* In0.3125Ga0.6875P/AlAs on Ge(110): ML-HSE06 + SOC (remark: this method failed a lab check) hole barrier from the first layer into the second 0.13 eV
* BaSr$_2$PbCl$_8$ (Pmmm, orthorhombic): ML-r²SCAN+rVV10 mean electron effective mass 1.05 m_e
* Mn$_3$Ni$_2$Zn (P4/mmm, tetragonal): ML-DFT (r2SCAN) predicted band gap 0.00 eV
* MnNi$_3$GeF$_{12}$ (P-1, triclinic): ML-r²SCAN+U bulk modulus 70 GPa
* amorphous As83La14Mg3 oxynitride with 24% N: ML-DFT (r2SCAN) (remark: a learned potential made the glass) predicted gap with tail states 2.64 eV
* Ge$_{50}$Si$_{17}$Te$_{27}$S$_6$ glass (at.%): ML-r²SCAN+D3 (remark: a learned potential made the glass) predicted gap without tail states 1.18 eV
* amorphous Zr50Hf30Si20 oxide: ML-r²SCAN+rVV10 (remark: a learned potential made the glass) Young's modulus 124 GPa
* Hg3BeS4 (I-42m), S migration by the vacancy mechanism, charge: -2, path: the easiest: ML-r²SCAN on a learned potential's paths migration barrier 0.85 eV
* Hf$_6$Bi$_2$Si (P-62m, hexagonal): ML-DFT (r2SCAN) plasma frequency 1.97 eV
* Sc6CoNi3Ge2 (R-3m): ML-DFT (PBEsol) phonon-limited resistivity at 300 K 44.1 μΩ cm
* SrFe$_2$Ga$_3$ (Cmcm, orthorhombic): ML-DFT (r2SCAN) shear modulus 44.3 GPa
* CuTaS$_3$ (P2$_1$/m, monoclinic), pair of Cu_S and S_Cu antisite defects, charge: 0: ML-r²SCAN+rVV10 energy to exchange two nearby atoms 3.31 eV
* hexagonal WS$_2$ (0001) covered by cubic Cr (100): ML-r²SCAN+rVV10 with HSE06 band edges (remark: this method failed a lab check) electron barrier 0.65 eV
* Cs$_2$BaTiSe$_5$ (P2$_1$2$_1$2$_1$, orthorhombic), scandium-on-titanium substitution (ScTi): ML-hybrid DFT (HSE06) (remark: further charges may be stable) transition level above valence band (+1/0) 0.37 eV
* ScIn(AsO4)2 (I-4m2): ML-DFT (r2SCAN) mean electron effective mass 0.40 m_e
* Li$_{15}$Rh$_9$Pd$_{11}$AgSn$_{12}$ (P3m1, trigonal): ML-DFT (PBEsol) predicted band gap 0.00 eV
* Cu$_2$PN$_3$ (Cmc2$_1$, orthorhombic): ML-HSE06+D3 predicted band gap 2.58 eV
* Ca$_3$Al$_5$Ge$_2$BiP$_8$ (P-3m1, trigonal): ML-r²SCAN+rVV10 mean lattice thermal conductivity with one isotope of each element at 300 K by the Boltzmann equation in r2SCAN 10.3 W/(m K)
* SrLaRu$_2$O$_8$ (P-1, triclinic), (010) facet: ML-DFT (r2SCAN) work function 4.78 eV
* Sc3AgSnSe7 (P213): ML-r²SCAN+rVV10 hole mass 1.22 m_e
* In$_{40}$Sc$_{16}$Si$_{44}$ glass (at.%): ML-r²SCAN+rVV10 (remark: a learned potential made the glass) formation energy -0.06 eV/atom
* ML SnO in contact with ZrTe$_2$: ML-r²SCAN+rVV10 unrelaxed work of separation 0.21 J/m²
* BaBe2Te3As3P (P-1), at 300 K: ML-DFT (r2SCAN) isotopically pure lattice thermal conductivity 1.55 W/(m K)
* Ga$_{16}$Ge$_9$Sb$_8$Se$_{67}$ glass (at.%): an ML model of a learned potential density 4.55 g/cm³
* cubic LiF (100) covered by trigonal Zr$_5$Te$_6$ (11-20): ML-r²SCAN+rVV10 with HSE06 band edges (remark: this method failed a lab check) electron barrier 4.81 eV
* a-Sr$_{0.9}$Si$_{0.1}$O$_{1.1}$–Ge interface: ML-r²SCAN with hybrid band edges (remark: a learned potential made the glass; this method failed a lab check) electron barrier 2.04 eV
* YNiSb (Cm, monoclinic): ML-r²SCAN+rVV10 bulk modulus 99 GPa
* LiCuTaO$_4$ (C2/c, monoclinic), at 300 K: ML-r²SCAN+U isotopically pure lattice thermal conductivity 5.6 W/(m K)
* CaPH$_7$C$_2$O$_8$ (Cm, monoclinic): ML-r²SCAN+U+rVV10 mean electron effective mass 5.4 m_e
* Ta$_{80}$Sr$_8$P$_{12}$ glass (at.%): ML-DFT (r2SCAN) (remark: a learned potential made the glass) formation energy 0.00 eV/atom
* Bi$_2$O$_3$–La$_2$O$_3$ glass (61 mol% Bi$_2$O$_3$, 39 mol% La$_2$O$_3$): ML-r²SCAN with HSE06's shift (remark: a learned potential made the glass; this method failed a lab check) predicted Tauc gap 3.16 eV
* β-Al$_{1.25}$In$_{0.25}$Ga$_{0.5}$O$_3$/β-(Al$_x$In$_{1-x}$)$_2$O$_3$ (x = 0.75) heterojunction (substrate: β-Lu$_{0.5}$Ga$_{1.5}$O$_3$(010)): an ML model of a dielectric-dependent hybrid + SOC (remark: this method failed a lab check) hole barrier from the first layer into the second 0.10 eV